Properties predicted by machine learning for possibly hypothetical materials:

When the interface between nickel monoaluminide (110) and calcium titanate (100) (orthorhombic perovskite structure) is calculated with ML-r²SCAN+rVV10 (remark: this method failed a lab check), the interfacial work of separation is 1.12 J/m².
When the interface between cobalt(0001) and iridium oxide (100) (rutile structure) is calculated with ML-r²SCAN+rVV10 (remark: this method failed a lab check), the interfacial work of separation is 3.29 J/m².